Fe₃Sn₆PdW (space group C222), V_W[0] center, tungsten-rich environment by ML-r2SCAN meta-GGA -> change in total magnetic moment 0.03 μB
LaRhSi (space group P4/nmm), V_La[0] center, lanthanum-rich environment by ML-r2SCAN meta-GGA -> change in total magnetic moment -0.01 μB
TeSeO4 (space group Cc), neutral O vacancy, O-rich by ML-r2SCAN meta-GGA -> change in total magnetic moment 0.00 μB
Mg₃IrO₆ (space group R3̄), V_O[0] center, oxygen-rich environment by ML-r2SCAN meta-GGA -> change in total magnetic moment 0.12 μB
Sc5Si4Pt4W5 (space group P41212), neutral Sc vacancy, Sc-rich by ML-r2SCAN meta-GGA -> change in total magnetic moment 0.00 μB
CaAl2Si2SnN6 (space group Pna21), neutral Si vacancy, Si-rich by ML-r2SCAN meta-GGA -> change in total magnetic moment 0.00 μB
strontium magnesium disilicate (space group P4̄2₁m), V_Si[0] center, silicon-rich environment by ML-r2SCAN meta-GGA -> change in total magnetic moment -0.01 μB
In₅Se₈ (space group C2/m), V_Se[0] center, selenium-rich environment by ML-r2SCAN meta-GGA -> change in total magnetic moment -0.07 μB
iron vanadate (space group C2/m), Vac_O[0] center, oxygen-rich environment by ML-r2SCAN+U -> change in total magnetic moment 1.07 μB
Mg3CaO4 (space group Pm-3m), neutral Ca vacancy, Ca-rich by ML-r2SCAN+U -> change in total magnetic moment 1.29 μB
potassium tetratitanate (space group P2₁/m), V_O[0] center, oxygen-rich environment by ML-r2SCAN meta-GGA -> change in total magnetic moment 0.01 μB
Cu2Ir3Si5 (space group Ibam), neutral Si vacancy, Si-rich by ML-r2SCAN meta-GGA -> change in total magnetic moment 0.00 μB